According to ML-r²SCAN+rVV10, the Al (001)–CrB-type VB (101) interface (remark: this method failed a lab check) has an ideal work of separation (W_sep) of 3.38 J m⁻².
According to ML-r²SCAN+rVV10, the Fe (110)–monoclinic tungsten trioxide-type WO3 (001) interface (remark: this method failed a lab check) has an ideal work of separation (W_sep) of 1.52 J m⁻².
According to ML-r²SCAN+rVV10, the Ir (111)–tungsten carbide-type MoC (10−11) interface (remark: this method failed a lab check) has an ideal work of separation (W_sep) of 4.60 J m⁻².
According to ML-r²SCAN+rVV10, the Ag (001)–Si-terminated 312 MAX-type Ti3SiC2 (0001) interface (remark: this method failed a lab check) has an ideal work of separation (W_sep) of 2.30 J m⁻².
According to ML-r²SCAN+rVV10, Pd(111) on TeO2(101) (paratellurite structure) (remark: this method failed a lab check) has an ideal work of separation (W_sep) of 0.98 J m⁻².
At the ML-r²SCAN+rVV10 level, Ce(001) on NiGe(011) (MnP structure) (remark: this method failed a lab check) shows an ideal work of separation (W_sep) of 2.93 J m⁻².
At the ML-r²SCAN+rVV10 level, the Ba (110)–Fe2P-type Pd2Si (0001) interface (remark: this method failed a lab check) shows an ideal work of separation (W_sep) of 2.10 J m⁻².
According to ML-r²SCAN+rVV10, the Al (111)–lithium metasilicate-type Li2SiO3 (100) interface (remark: this method failed a lab check) has an ideal work of separation (W_sep) of 0.41 J m⁻².
At the ML-r²SCAN+rVV10 level, CoAl(110) on Li2O(111) (antifluorite structure) (remark: this method failed a lab check) shows an ideal work of separation (W_sep) of 0.55 J m⁻².
According to ML-r²SCAN+rVV10, the RuAl (110)–molybdenum disilicide-type WSi2 (110) interface (remark: this method failed a lab check) has an ideal work of separation (W_sep) of 4.47 J m⁻².
According to ML-r²SCAN+rVV10, the CuZn (110)–FeB-type ZrSi (210) interface (remark: this method failed a lab check) has an ideal work of separation (W_sep) of 2.61 J m⁻².
At the ML-r²SCAN+rVV10 level, the Mo (110)–C-terminated antiperovskite-type Ti3AlC (111) interface (remark: this method failed a lab check) shows an ideal work of separation (W_sep) of 5.41 J m⁻².
According to ML-r²SCAN+rVV10, Sr(001) on TaSi2(10−11) (C40 structure) (remark: this method failed a lab check) has an ideal work of separation (W_sep) of 1.84 J m⁻².
According to ML-r²SCAN+rVV10, the Zn (0001)–andalusite-type Al2SiO5 (001) interface (remark: this method failed a lab check) has an ideal work of separation (W_sep) of 0.59 J m⁻².
At the ML-r²SCAN+rVV10 level, the V (110)–MnP-type PtSi (111) interface (remark: this method failed a lab check) shows an ideal work of separation (W_sep) of 4.25 J m⁻².
At the ML-r²SCAN+rVV10 level, the W (110)–orthorhombic perovskite-type LaScO3 (001) interface (remark: this method failed a lab check) shows an ideal work of separation (W_sep) of 2.08 J m⁻².
According to ML-r²SCAN+rVV10, the Mo (110)–scheelite-type CaWO4 (001) interface (remark: this method failed a lab check) has an ideal work of separation (W_sep) of 1.47 J m⁻².
At the ML-r²SCAN+rVV10 level, the TiAl (101)–Si-terminated W5Si3-type Mo5Si3 (110) interface (remark: this method failed a lab check) shows an ideal work of separation (W_sep) of 3.51 J m⁻².
At the ML-r²SCAN+rVV10 level, the Ir (111)–Co-terminated FeSi-type CoSi (111) interface (remark: this method failed a lab check) shows an ideal work of separation (W_sep) of 4.12 J m⁻².
At the ML-r²SCAN+rVV10 level, the Pt3Sn (111)–rutile-type SnO2 (110) interface (remark: this method failed a lab check) shows an ideal work of separation (W_sep) of 1.48 J m⁻².
According to ML-r²SCAN+rVV10, the Rh (111)–TiAl-terminated antiperovskite-type Ti3AlN (001) interface (remark: this method failed a lab check) has an ideal work of separation (W_sep) of 5.10 J m⁻².
At the ML-r²SCAN+rVV10 level, the Sn (100)–monoclinic tungsten trioxide-type WO3 (001) interface (remark: this method failed a lab check) shows an ideal work of separation (W_sep) of 0.57 J m⁻².
At the ML-r²SCAN+rVV10 level, the Au (001)–rock salt-type NaF (110) interface (remark: this method failed a lab check) shows an ideal work of separation (W_sep) of 0.53 J m⁻².
According to ML-r²SCAN+rVV10, the Pb (111)–scheelite-type CaMoO4 (112) interface (remark: this method failed a lab check) has an ideal work of separation (W_sep) of 0.36 J m⁻².
At the ML-r²SCAN+rVV10 level, the Sn (100)–Sr-terminated cubic perovskite-type SrVO3 (001) interface (remark: this method failed a lab check) shows an ideal work of separation (W_sep) of 0.73 J m⁻².
At the ML-r²SCAN+rVV10 level, La(001) on Ti-ended Ti3AlC2(0001) (312 MAX structure) (remark: this method failed a lab check) shows an ideal work of separation (W_sep) of 2.57 J m⁻².
According to ML-r²SCAN+rVV10, Bi(0001) on TeO2(101) (paratellurite structure) (remark: this method failed a lab check) has an ideal work of separation (W_sep) of 0.28 J m⁻².
According to ML-r²SCAN+rVV10, the Cu (111)–SiO2 (0001) (quartz type) interface (remark: this method failed a lab check) has an ideal work of separation (W_sep) of 0.32 J m⁻².
According to ML-r²SCAN+rVV10, the Al3Sc (111)–V-terminated cubic perovskite-type SrVO3 (001) interface (remark: this method failed a lab check) has an ideal work of separation (W_sep) of 2.11 J m⁻².
At the ML-r²SCAN+rVV10 level, the CuZn (110)–Ga-terminated 211 MAX-type Ti2GaC (0001) interface (remark: this method failed a lab check) shows an ideal work of separation (W_sep) of 2.66 J m⁻².
According to ML-r²SCAN+rVV10, the Na (110)–C (001) (diamond type) interface (remark: this method failed a lab check) has an ideal work of separation (W_sep) of 1.59 J m⁻².
At the ML-r²SCAN+rVV10 level, the Rh (001)–C-terminated tungsten carbide-type MoC (0001) interface (remark: this method failed a lab check) shows an ideal work of separation (W_sep) of 6.28 J m⁻².